Surrogate-model predictions

Pd3P2S8(0001) deposited on KErS2(0001)
functional: estimated r²SCAN+rVV10
W_sep: 0.3 J/m²

FePt(100) deposited on NaI(100)
functional: estimated r²SCAN+rVV10
remark: this method failed a lab check: work of separation
W_sep: 0.7 J/m²

R32 Ni3S2(10-11) on P63mc CdS(10-10)
functional: estimated r²SCAN+rVV10
remark: this method failed a lab check: work of separation
W_sep: 0.9 J/m²

RuB2(001) deposited on Bi2O3(010)
functional: estimated r²SCAN+rVV10
remark: this method failed a lab check: work of separation
W_sep: 1.1 J/m²

Na(110) on PtSi(011) (MnP structure)
functional: estimated r²SCAN+rVV10
remark: this method has passed no lab check, and failed one on pairs that react
W_sep: 1.6 J/m²

YOF(0001) deposited on MgI2(0001)
functional: estimated r²SCAN+rVV10
W_sep: 0.2 J/m²

P-6m2 TaN(10-10) on P4/nmm PbBrF(001)
functional: estimated r²SCAN+rVV10
remark: this method failed a lab check: work of separation
W_sep: 0.3 J/m²

CaTi2O4(001) deposited on Ni3N(10-11)
functional: estimated r²SCAN+rVV10
W_sep: 2.3 J/m²

Rh(111) deposited on Sr(10-10)
functional: estimated r²SCAN+rVV10
W_sep: 2.8 J/m²

YbSi2(11-20) deposited on CaO(100)
functional: estimated r²SCAN+rVV10
remark: this method failed a lab check: work of separation
W_sep: 0.8 J/m²

Zr(0001) deposited on NiS(10-11)
functional: estimated r²SCAN+rVV10
W_sep: 4.3 J/m²

Hf3AlN(010) deposited on CoPt(100)
functional: estimated r²SCAN+rVV10
W_sep: 4.8 J/m²

Sb2Te(0001) deposited on HoTl(110)
functional: estimated r²SCAN+rVV10
W_sep: 1.3 J/m²

AlInN2(010) [wurtzite (10-10)] deposited on Rh2O3(100)
functional: estimated r²SCAN+rVV10
W_sep: 1.9 J/m²

YSe(100) deposited on ScPt3(100)
functional: estimated r²SCAN+rVV10
W_sep: 3.3 J/m²

La2SiO5(10-1) deposited on BaGeF6(01-12)
functional: estimated r²SCAN+rVV10
W_sep: 0.7 J/m²

K(110) deposited on ZrTe(10-10)
functional: estimated r²SCAN+rVV10
W_sep: 0.8 J/m²